Surrogate-model predictions (not calculations)

scandium oxide fluoride in No. 14; ML-r²SCAN; hole effective mass 2.53 m₀
Ta-terminated ε-TaN-structured TaN(0001)/Pt(111) interface; ML-r2SCAN+rVV10 (remark: this method failed a lab check); ideal work of separation 6.32 J m-2